Values estimated by a neural network for known or invented materials:

Ba2CeO4 (space group P-62m), (10-11) surface, from the bulk band edges / ML-HSE06 / ionisation energy 4.8 eV
ordered InSb0.5P0.5 (space group #122), (110) surface plane, from the bulk band edges / ML-HSE06 / ionisation energy 5.1 eV
Pd3S6Sc2 (space group #194), (0001) surface plane, from the bulk band edges / ML-HSE06 / ionisation energy 6.1 eV
Bi7F11O5 (space group #5), (100) surface plane, from the bulk band edges / ML-r2SCAN / ionisation energy 7.1 eV
CuErO6Sr3 (space group #90), (100) surface plane, from the bulk band edges / ML-HSE06 (remark: 4f levels left out) / ionisation energy 4.4 eV
Sr5Sn2P6 (space group Pbam), (110) surface, from the bulk band edges / ML-r2SCAN+rVV10 / ionisation energy 2.2 eV
Sc2Si4CN6 (space group P21/c), (10-2) surface, from the bulk band edges / ML-HSE06 / ionisation energy 5.7 eV
Na5TlF8 (space group Immm), (001) surface, from the bulk band edges / ML-HSE06 / ionisation energy 8.2 eV